# Estimates from a network trained on simulations for materials that may not exist (not first-principles results)

When MgTe/Cd0.375Mg0.625Te on CdTe(001) is calculated with ML-HSE06+SOC (remark: this method failed a lab check), the CBM of Cd$_{0.375}$Mg$_{0.625}$Te relative to MgTe is -0.45 eV.
When a (110)-oriented MgTe surface (F-43m) is calculated with ML-RPBE, the CH$_{3}$ adsorption energy (RPBE) is 1.85 eV.